Rough figures, taken from calculations and perturbed at random

HfO2 in P21/c, Li migration by the interstitial mechanism, monoclinic, charge +1
functional: approximate HSE06
migration barrier (within the (1 0 0) plane): 1.45 eV

SiC in F-43m, substitutional Al on the Si sublattice diffusing with a Si vacancy, q = -1, 3C
functional: approximate HSE06
remark: The program warned of excitonic_instability at the lowest form or on the highest hop, so an electronic state may not be the lowest; At the highest saddle the closed shell isn't the lowest electronic state; If the spin changes on the way, to 2 unpaired electrons, the barrier in r2SCAN could be as low as 4.79 eV; If the spin changes on the way, to 2 unpaired electrons, the barrier in HSE06 could be as low as 5.42 eV
kinetic barrier to long-range diffusion (in all three dimensions): 6.06 eV

beta-Si3N4, Ge replacing a Si atom next to Ti on the Si site
functional: approximate HSE06
0/-1 level relative to the VBM: 3.39 eV

theta-Al2O3, complex of an empty O lattice site and a vacancy left by a missing Al atom at nearest-neighbour separation
functional: approximate HSE06
remark: v_Al(+2) can rearrange into a lower defect; the host may rearrange around v_Al(+2)
binding energy (Fermi level at the valence band's top): 0.49 eV